| Compound | Space group | Case | Theory | Remark | Result |
|---|---|---|---|---|---|
| amorphous Si71B15Zr14 oxide | - | - | ML-r2SCAN+rVV10 | a learned potential made the glass | modulus of elasticity in tension 58 GPa |
| BiOF(001) grown on Cu3NbS4(110) | - | - | ML-r2SCAN+rVV10 with HSE06 band edges | - | barrier height for holes going from BiOF to Cu3NbS4 -2.6 eV |
| Sr4CaN4 | P-1 | - | ML-r2SCAN+rVV10 | - | formation enthalpy -0.7 eV/atom |
| AuPt | P4/mmm | - | ML-DFT-r2SCAN | - | average linear thermal expansion coefficient at 300 K 13 ppm/K |
| Sc3CuNb12O36 (10-2) surface | P1 | - | ML-DFT-r2SCAN | - | surface energy per unit area 0.9 J m⁻² |
| VMo2As2S4 | P3m1 | - | ML-DFT-HSE06 | - | predicted electronic band gap 0.4 eV |
| In0.5625Al0.4375As0.375P0.625–In0.5Ga0.5As heterointerface grown on InP(001) | - | - | ML-HSE06 with spin–orbit coupling | this method failed a lab check | barrier height for holes going from In0.5625Al0.4375As0.375P0.625 to In0.5Ga0.5As -0.4 eV |
| AgCaSb | Pnma | - | ML-r2SCAN+rVV10 | - | shear modulus G 29 GPa |
| amorphous Si70Mo23Ti7 oxynitride with 12% N | - | - | ML-DFT-r2SCAN | a learned potential made the glass | static dielectric constant 6.5 |
| Ir2MnGe (010) surface | Cmcm | - | ML-BEEF-vdW, on RPBE's structures | - | E_ads(H) from BEEF-vdW -0.4 eV |
| NaBaInS2 | P3m1 | - | ML-r2SCAN+rVV10 | - | formation enthalpy -1.4 eV/atom |
| a-Zr0.9Mg0.1O1.9/Si | - | - | ML-r2SCAN with hybrid band edges | a learned potential made the glass; this method failed a lab check | barrier height for electrons going from Si to Zr0.9Mg0.1O1.9 1.2 eV |
| Ba3UO6 (01-12) surface | R3c | - | ML-r2SCAN+rVV10 | - | ionization energy 3.7 eV |
| interface between Ru and CdSe(000-1) | - | - | ML-DFT-r2SCAN | - | interfacial energy 1.4 J m⁻² |
| In2GeSe2 (11-20) surface | P3m1 | - | ML-r2SCAN+rVV10 | - | ionization energy 5.2 eV |
| K2RbGaP2 | Ibam | (010) surface | ML-r2SCAN+rVV10 | - | ionization energy 1.8 eV |
| interface between Ta5Si3 and CdTe(110) | - | - | ML-DFT-r2SCAN | - | interfacial energy 1.5 J m⁻² |
| Y3Pt2Ga9 | Immm | - | ML-r2SCAN+rVV10 | - | predicted electronic band gap 0.0 eV |
| HfW2 on Cd2SeTe(001) | - | - | ML-r2SCAN with HSE06 band edges | this method failed a lab check | n-SBH 0.0 eV |
| MgZn2Cu4Ni2O9 (11-1) surface | C2/c | from the bulk band edges | ML-DFT-HSE06 | - | ionization energy 5.8 eV |
| Ca-Zr-Co metallic glass (35 at.% Zr and 15 at.% Co, balance Ca) | - | - | ML-DFT-r2SCAN | a learned potential made the glass; the modulus is about 15% above a fully relaxed glass's | modulus of elasticity in tension 27 GPa |
| AgZn2InS4 | I-42m | - | ML-r2SCAN+rVV10 | - | average lattice thermal conductivity κ_L at 300 K without isotope scattering (Boltzmann transport equation, r2SCAN) 4 W/mK |
| Ni4P6N12Se | I-43m | 300 K | ML-DFT-r2SCAN | - | lattice thermal conductivity without isotope scattering 19 W/mK |
| Ta5Al35Ga7Si3 | R3m | (11-20) surface | ML-DFT-PBEsol | - | electron work function 4.2 eV |
| Ta2VPd8 | C2/m | (10-1) surface | ML-DFT-r2SCAN | - | surface energy per unit area 2.0 J m⁻² |
| TlV5S8 | Cm | - | ML-DFT-r2SCAN | without LO-TO splitting | ω_max(Γ) 396 cm⁻¹ |
| CaCuSb (11-22) surface | P6_3/mmc | - | ML-r2SCAN+rVV10 | - | electron work function 3.5 eV |
| Sr3La2Pb3 | P6_3/mcm | - | ML-DFT-r2SCAN | - | shear modulus G 22 GPa |
| NiHf2O5 | C2/m | V_O | ML-r2SCAN with HSE06 band edges | further charges may be stable | transition level ε(+/0) measured from the VBM 3.1 eV |
| HgMnSe2 | C2/m | - | ML-DFT-r2SCAN | - | ħω_p 2.1 eV |
| amorphous Al66Ni22Si12 oxide | - | - | ML-r2SCAN+rVV10 | a learned potential made the glass | formation energy relative to the pure elements -2.9 eV/atom |
| CaO(001)/RuAl(110) interface | - | - | ML-r2SCAN+rVV10 with HSE06 band edges | - | n-SBH 2.5 eV |